1. CsGaSeBr2 (P-1, #2), (010)-oriented surface: ML-r²SCAN valence band maximum below the vacuum level 5.9 eV
2. intermetallic MgHf4Ir5 (P4/mmm, #123), (113)-oriented surface: ML-r²SCAN work function 4.0 eV
3. Ti2AlC(0001) (P63/mmc)/LaNbO4(22-1) (C2/c): ML-r2SCAN+rVV10 with HSE06 band edges (remark: this method failed a lab check) Schottky barrier height for electrons 0.7 eV
4. LiAsN2 (Pna21, #33): ML-r²SCAN shear modulus 76 GPa
5. Cd2Fe12P7 (cadmium iron phosphide) (P-6, #174): ML-r²SCAN bulk modulus B 127 GPa
6. Y4GePS2 (P2/m, #10): ML-HSE06 predicted band gap 0.0 eV
7. Ta (P63/mmc, #194), dilute-limit Co incorporation: ML-r²SCAN solution energy E_sol (elemental solute reference) 0.4 eV
8. Bi2TeSe2 (R-3m, #166), neutral Va_Bi, in the bismuth-rich limit: ML-r2SCAN+rVV10 E_form 2.7 eV
9. Pbca HfO2(010) on R3m Sb2TeSe2(0001): ML-r2SCAN+rVV10 with HSE06 band edges barrier height for holes going from HfO2 to Sb2TeSe2 -3.2 eV
10. C6H13NO3 (P-1, #2): ML-r2SCAN+rVV10 formation enthalpy -0.4 eV/atom
11. ordered Hg0.2Cd0.8S (I-4, #82): ML-r²SCAN predicted band gap 1.2 eV
12. Zn8CdHgS10 (zinc cadmium mercury sulfide) (P-1, #2), La_Hg, growth conditions most conducive to defect formation: ML-r2SCAN with HSE06 band edges (remark: further charges may be stable) formation energy (E_F = E_g/2) 1.4 eV
13. IrO2(100) (P42/mnm)/CdP2(100) (Pna21): ML-r2SCAN+rVV10 with HSE06 band edges (remark: this method failed a lab check) Schottky barrier height for electrons 1.3 eV
14. Ca4AlGa7Ag2Te2O24 (Fd-3, #203): ML-r²SCAN high-frequency dielectric constant ε_∞ (r2SCAN) 5.1
15. Zn3SeS2 (Fdd2), (100) surface, from the bulk band edges: ML-HSE06 valence band maximum below the vacuum level 6.6 eV
16. intermetallic OsBi2 (P21212, #18): ML-r²SCAN shear modulus 49 GPa